Estimated by a model fitted to DFT

{"formula": "TbN (100) [Fm-3m] with a BaCu₂O₂ (001) [I4₁/amd] overlayer", "xc": "ML-predicted r2SCAN+rVV10", "work of separation [J m-2]": 1.35}
{"formula": "K₂PtCl₆ (100) [Fm-3m] with a VNi₃ (001) [I4/mmm] overlayer", "xc": "ML-predicted r2SCAN+rVV10", "remark": "this method failed a lab check: work of separation", "work of separation [J m-2]": 0.72}